Rough figures, taken from calculations and perturbed at random

Crystal  Symmetry  Case  Functional  Remark  Transition level below conduction band (-1/-2) [eV]
monoclinic HfO2  P21/c  S on O's site next to Ta on Hf's site  approximate HSE06  some electrons of S_O–Ta_Hf(-2) may be the host's own; a level of S_O–Ta_Hf may be missing  0.08